compound	theory	interfacial energy σ [J m⁻²]
PtSi/GaN (10-10) interface	ML-r2SCAN meta-GGA	1.01